Surrogate-model predictions

{"formula": "Pm-3m LaMg(110) on Cmcm ZrGe2(010)", "xc": "ML-r2SCAN+rVV10", "work of separation (WoS) [J m⁻²]": 2.8}